Values estimated by a neural network for materials that may not exist (not first-principles results).

With ML-r2SCAN meta-GGA, we obtain for Lu2Sc4Ta3Ti6Si12 (space group P21/c) a daylight through a 10 nm film of 25.0 %.